Calculated results with some random noise added

crystal; symmetry; system; theory; binding energy Eb for neutral pair from neutral constituents (energy cost of separating the pair) [eV]
C; Fd-3m; interstitial C next to interstitial C; approximate HSE06; 7.17